glassy Ge–Si–S (46 at.% Ge, 13 at.% Si and 41 at.% S) by ML-r2SCAN+rVV10 (remark: a learned potential made the glass) => formation energy -0.20 eV per atom
(1 1 0)-oriented Cu3Th3Sb4 surface (I-43d) by ML-DFT (r2SCAN) => VBM depth below vacuum 4.39 eV
NdNbO4(22-1) [C2/c] on Sc2O2S(0001) [P6_3/mmc] by ML-r2SCAN+rVV10 (remark: this method failed a lab check) => work of interfacial separation 1.71 J/m2
bilayer ZrPtSe4 by ML-r2SCAN+rVV10 (remark: this method failed a lab check) => interlayer separation energy 0.321 J/m2
Rb2Ag5Pt2ICl14 (Pmmm) by ML-r2SCAN+rVV10 => formation energy -0.93 eV per atom
YSiS3 (P-31m) by ML-r2SCAN and r2SCAN+rVV10 => static relative permittivity 9.3
glassy calcium lanthanum aluminum oxynitride (Ca0.53La0.25Al0.22O0.494N0.494) by ML-r2SCAN with HSE06's shift (remark: a learned potential made the glass; this method failed a lab check) => predicted optical band gap (Tauc) 2.86 eV
glassy aluminum silicon boron oxynitride (Al0.66Si0.19B0.15O0.865N0.487) by ML-r2SCAN+rVV10 (remark: a learned potential made the glass) => formation energy -2.34 eV per atom
K0.5Ag0.5TaO3/LaAl0.5In0.5O3 interface grown on SrZrO3(001) by an ML model of a dielectric-dependent hybrid + SOC (remark: this method failed a lab check) => valence band lineup (K0.5Ag0.5TaO3 measured from LaAl0.5In0.5O3) 0.34 eV
Sc3Th2Sm3S14 (P2_1) by ML-DFT (r2SCAN) (remark: 4f levels left out) => predicted band gap E_g 1.01 eV
Be3N2 (Ia-3), beryllium-site lithium, defect formation energy minimized over growth conditions by ML-r2SCAN with HSE06 band edges (remark: further charges may be stable) => midgap formation energy 0.53 eV
CuAu(101)/ZrN(001) stack by ML-r2SCAN+rVV10 (remark: this method failed a lab check) => work of separation (WoS) 2.35 J/m2